A fitted model's guesses for materials that may not exist:

ML-DFT-r2SCAN gives Al2 Au7 In1 (I4/mmm) an ε_2 at 1 eV excluding the intraband (Drude) term of 43.8.

ML-DFT-r2SCAN gives HfAu4Ge3 (Fm-3m) an ε_2 at 1 eV excluding the intraband (Drude) term of 53.3.

ML-DFT-r2SCAN gives Ir1 Ni1 Tb1 Ti1 (F-43m) an ε_2 at 1 eV excluding the intraband (Drude) term of 42.1.

ML-r²SCAN+rVV10 predicts that Ge1 Ni1 Te4 (C2/m) has an ε_2 at 1 eV excluding the intraband (Drude) term of 45.8.

ML-DFT-r2SCAN gives Zr2GaGe3 (Amm2) an ε_2 at 1 eV excluding the intraband (Drude) term of 27.6.

ML-DFT-r2SCAN predicts that Ba5 Pd4 Zn1 (P4/mmm) has an ε_2 at 1 eV excluding the intraband (Drude) term of 14.4.

ML-DFT-r2SCAN gives Cr1 Mn1 Ti4 (P4/mmm) an ε_2 at 1 eV excluding the intraband (Drude) term of 31.9.

ML-DFT-r2SCAN predicts that In5 Mg6 Pd1 (Cmmm) has an ε_2 at 1 eV excluding the intraband (Drude) term of 34.2.